Machine-learning estimates, not calculations

ML-estimated HSE gives the Nb_Si–As_Si complex in 4H-carborundum an association energy ((As_Si–Nb_Si) (q = 0) from As_Si (q = +1) + Nb_Si (q = -1), > 0 is attractive) of 0.51 eV.

estimated HSE predicts that the Fᵢ–Ag_Ga complex in α-gallium mononitride has an association energy (neutral defects, > 0 is attractive) of 1.07 eV.

ML-predicted HSE gives interstitial H next to interstitial vanadium (V, which isn't a vacancy) in wurtzite ZnO (space group P63mc) an association energy (neutral defects, > 0 is attractive) of -0.07 eV.

ML-predicted HSE predicts that the Ga_Si–Be_Si complex in elemental silicon-I has an association energy ((Be_Si–Ga_Si) (q = -3) from Be_Si (q = -2) + Ga_Si (q = -1), > 0 is attractive) of -1.13 eV.

ML-estimated HSE gives the v_Hf–Y_Zr complex in ordered Hf₀.₅Zr₀.₅O₂ (space group No. 7) (alloy in an ordered configuration) an association energy ((Y_Zr–v_Hf) (q = -2) from Y_Zr (q = -1) + v_Hf (q = -1), > 0 is attractive) of 0.17 eV.

estimated HSE gives the Ti_Zr–C_Zr complex in monoclinic zirconium(IV) oxide (space group No. 14) an association energy (n-type limit, EF = Ec, > 0 is attractive) of -0.31 eV.

estimated HSE predicts that the Te_O–Ge_Si complex in zircon-type hafnium(IV) silicate has an association energy ((Ge_Si–Te_O) (q = -2) from Ge_Si (q = -2) + Te_O (q = 0), > 0 is attractive) of 1.2 eV.

ML-estimated HSE gives Ti on In's site next to W on In's site in bixbyite In2O3 (space group Ia-3) an association energy (EF = Ev + Eg/2, > 0 is attractive) of -0.75 eV.

ML-HSE predicts that the P_Ga–Cd_Zn complex in InGaZnO₄ (indium gallium zinc oxide) (space group No. 10) (alloy in an ordered configuration) has an association energy ((Cd_Zn–P_Ga) (q = +2) from Cd_Zn (q = 0) + P_Ga (q = +2), > 0 is attractive) of 0.17 eV.

ML-estimated HSE predicts that the Naᵢ–Al_Hf complex in o-hafnium(IV) oxide (space group No. 29) has an association energy (neutral defects, > 0 is attractive) of 5.58 eV.

ML-HSE gives Ag on Al's site next to Ga on Al's site in α-Al2O3 (space group R-3c) an association energy ((Ag_Al–Ga_Al) (q = -2) from Ag_Al (q = -2) + Ga_Al (q = 0), > 0 is attractive) of 0.05 eV.

ML-predicted HSE gives the Y_Ga–Ga_O complex in β-gallium sesquioxide (space group No. 12) an association energy ((Ga_O–Y_Ga) (q = -1) from Ga_O (q = -1) + Y_Ga (q = 0), > 0 is attractive) of -0.06 eV.